At the ML-r2SCAN+rVV10 with HSE06 band edges level, P6/mmm YbSi2(10-11) on Cmcm InPO4(001) (remark: this method failed a lab check) shows an electron injection barrier of 1.48 eV.

According to ML-r2SCAN+rVV10 with HSE06 band edges, Mo$_{5}$Si$_{3}$(110) [I4/mcm] on a MoS$_{2}$(0001) [P6$_{3}$/mmc] substrate (remark: this method failed a lab check) has an electron injection barrier of 0.58 eV.

At the ML-r2SCAN+rVV10 with HSE06 band edges level, Al(111) [Fm$\bar{3}$m] on a TaON(111) [P2$_{1}$/c] substrate (remark: this method failed a lab check) shows an electron injection barrier of 0.33 eV.

At the ML-r2SCAN+rVV10 with HSE06 band edges level, NbN(100) [Fm$\bar{3}$m] on a CoF$_{2}$(110) [P4$_{2}$/mnm] substrate (remark: this method failed a lab check) shows an electron injection barrier of 2.15 eV.